Machine-learning estimates, not calculations

| compound | functional | work of separation per unit area [J m-2] |
|---|---|---|
| tetragonal BaNb$_{4}$O$_{6}$(100) covered by cubic scandium trialuminide (100) | ML-predicted r2SCAN+rVV10 | 3.11 |
| cubic lanthanum zirconate (110) covered by cubic K$_{3}$OI(110) | ML-predicted r2SCAN+rVV10 | 0.64 |